Surrogate-model predictions

orthorhombic BiTi8O7(010)/trigonal Sb2Te(0001) junction; surrogate r2SCAN+rVV10; work per unit area to separate the interface into two free surfaces 0.6 J/m²
hexagonal SrPd5(10-10)/cubic LaTe(100) junction; surrogate r2SCAN+rVV10; work per unit area to separate the interface into two free surfaces 2.7 J/m²
tetragonal Cs2HgO2(110)/cubic GaAs(110) junction; surrogate r2SCAN+rVV10; work per unit area to separate the interface into two free surfaces 0.4 J/m²
cubic YH2(111)/bct In(001) junction; surrogate r2SCAN+rVV10; work per unit area to separate the interface into two free surfaces 1.3 J/m²
hexagonal LaCu2(0001)/hexagonal Dy(10-11) junction; surrogate r2SCAN+rVV10; work per unit area to separate the interface into two free surfaces 2.6 J/m²
cubic Pd3Sn(110)/orthorhombic PtGe(001) junction; surrogate r2SCAN+rVV10; work per unit area to separate the interface into two free surfaces 2.8 J/m²
face-centered cubic Pt(111)/pyrite CuS2(100) junction; surrogate r2SCAN+rVV10; work per unit area to separate the interface into two free surfaces 1.9 J/m²
Fd-3m NdPt2(110) on P4/nmm BiOF(001); surrogate r2SCAN+rVV10 (remark: this method failed a lab check: work of separation); work per unit area to separate the interface into two free surfaces 1.3 J/m²
tetragonal BaNb4O6(100)/face-centered cubic Pt(100) junction; surrogate r2SCAN+rVV10; work per unit area to separate the interface into two free surfaces 4.2 J/m²
tetragonal MoSi2(101)/cubic perovskite RbCaF3(110) junction; surrogate r2SCAN+rVV10 (remark: this method failed a lab check: work of separation); work per unit area to separate the interface into two free surfaces 0.8 J/m²
MgCO3(10−14)/Cr(110) interface; surrogate r2SCAN+rVV10 (remark: this method failed a lab check: a work of adhesion's change between two substrates); reversible work per unit area to separate the interface into two free surfaces 0.7 J/m²
NaCl-type ThP(100)/tetragonal ZnSiAs2(110) junction; surrogate r2SCAN+rVV10 (remark: this method failed a lab check: work of separation); work per unit area to separate the interface into two free surfaces 1.2 J/m²
cubic ZrRu(100)/trigonal CaMg2N2(10-11) junction; surrogate r2SCAN+rVV10 (remark: this method failed a lab check: work of separation); work per unit area to separate the interface into two free surfaces 2 J/m²
tetragonal MgF2(101)/orthorhombic BaPdS2(010) junction; surrogate r2SCAN+rVV10; work per unit area to separate the interface into two free surfaces 0.4 J/m²
B-terminated VB2(0001)/Zr(0001) interface; surrogate r2SCAN+rVV10 (remark: this method has passed no lab check, and failed one on pairs that react); reversible work per unit area to separate the interface into two free surfaces 5.9 J/m²
Cd(0001) on SrVO3(110) (cubic perovskite structure); surrogate r2SCAN+rVV10 (remark: this method has passed no lab check, and failed one on pairs that react); reversible work per unit area to separate the interface into two free surfaces 0.6 J/m²
cubic LaSe(100)/orthorhombic AlO2H(100) junction; surrogate r2SCAN+rVV10 (remark: this method failed a lab check: work of separation); work per unit area to separate the interface into two free surfaces 0.8 J/m²
tetragonal TiSb2(101)/A15 Nb3Au(110) junction; surrogate r2SCAN+rVV10; work per unit area to separate the interface into two free surfaces 3.1 J/m²